Surrogate-model predictions:

## orthorhombic La$_5$Si$_2$Sn$_2$ (space group No. 64)
ML-r2SCAN+rVV10 results
cohesive energy: 5.03 eV/atom

## tetragonal Mg$_4$Cu$_3$Al$_{16}$ (space group No. 123)
ML-r2SCAN results
cohesive energy: 3.31 eV/atom

## K2RbIrCl6 (space group I4/m)
ML-r2SCAN+rVV10 results
cohesive energy: 3.47 eV/atom

## orthorhombic Rh$_{11}$Ge$_6$ (space group No. 44)
ML-r2SCAN results
cohesive energy: 5.34 eV/atom

## BaCo4Al2Ge2 (space group P4/mmm)
ML-r2SCAN results
cohesive energy: 4.27 eV/atom

## tetragonal CdSiB$_2$P$_4$ (space group No. 82)
ML-r2SCAN results
cohesive energy: 4.08 eV/atom

## orthorhombic Ga$_6$Fe$_7$HRh$_3$ (space group No. 71)
ML-r2SCAN results
cohesive energy: 4.22 eV/atom

## hexagonal Sc$_{16}$BiSb$_3$P$_{12}$ (space group No. 194)
ML-r2SCAN results
cohesive energy: 5.09 eV/atom

## tetragonal SbScO$_4$ (space group No. 109)
ML-r2SCAN+rVV10 results
cohesive energy: 5.64 eV/atom

## orthorhombic YTlAg$_5$Se$_3$Br$_{12}$Cl$_8$ (space group No. 44)
ML-r2SCAN+rVV10 results
cohesive energy: 2.69 eV/atom

## orthorhombic La$_2$Pd$_4$Pt$_3$ (space group No. 69)
ML-r2SCAN results
cohesive energy: 5.46 eV/atom

## Mg23Al33Fe9Si6Ru9 (space group P-4m2)
ML-r2SCAN results
cohesive energy: 3.80 eV/atom

## orthorhombic Sr$_2$Se$_5$Br$_2$ (space group No. 63)
ML-r2SCAN+rVV10 results
cohesive energy: 3.57 eV/atom

## triclinic KLiS$_2$O$_7$ (space group No. 2)
ML-r2SCAN results
cohesive energy: 4.39 eV/atom

## cubic MnCu$_2$Zn (space group No. 225)
ML-r2SCAN results
cohesive energy: 3.22 eV/atom

## orthorhombic Pd$_{31}$Te$_6$ (space group No. 35)
ML-r2SCAN+rVV10 results
cohesive energy: 4.24 eV/atom

## tetragonal YScSn (space group No. 129)
ML-r2SCAN results
cohesive energy: 4.55 eV/atom

## orthorhombic FeAg$_6$Sb$_3$Se$_5$S$_6$ (space group No. 36)
ML-r2SCAN results
cohesive energy: 3.06 eV/atom

## hexagonal Cu$_{30}$Ge$_5$As$_3$Ir$_2$ (space group No. 187)
ML-r2SCAN results
cohesive energy: 3.97 eV/atom

## tetragonal NbIrMgZn (space group No. 99)
ML-r2SCAN results
cohesive energy: 4.50 eV/atom

## tetragonal CrW$_6$ (space group No. 139)
ML-r2SCAN results
cohesive energy: 7.29 eV/atom

## LaInS3 (space group Pna21)
ML-r2SCAN+rVV10 results
cohesive energy: 4.89 eV/atom

## RbK2TaSe4 (rubidium potassium tantalum selenide) (space group I-42m)
ML-r2SCAN+rVV10 results
cohesive energy: 4.00 eV/atom

## Fe5Cr2Te2 (space group P42/m)
ML-r2SCAN results
cohesive energy: 3.73 eV/atom